Estimates, from a fitted model

# ML-estimated Debye temperature [kelvins]
Co7Nb3, 446
LuPdAl, 241
LaSi0.98Pt1.02, 238
CuRh2Se2.6Te1.4, 189
LaBeSi3, 440
CsYCdTe3, 143
NbGaPt2, 182
Sr2Ta2Fe2GeO12, 387
ScMo2Si2Se, 459
V3Bi(PbS4)3, 198
Gd3Y5O12, 434
GdGe2Si2, 328
Ti3Al0.59Ga0.41, 467
W7Te24I10, 130
YbP0.5Al0.5Pd, 229
ZnVAgO4 (Pnma), 328